{"compound": "Fm-3m ZrB12(100) on F-43m InP(100)", "method": "ML-r2SCAN+rVV10", "remark": "this method failed a lab check", "ideal work of separation [J m-2]": 2.22}
{"compound": "Nb5B6 (010) deposited on Mn3Ga (001)", "method": "ML-r2SCAN+rVV10", "remark": "this method failed a lab check", "ideal work of separation [J m-2]": 4.60}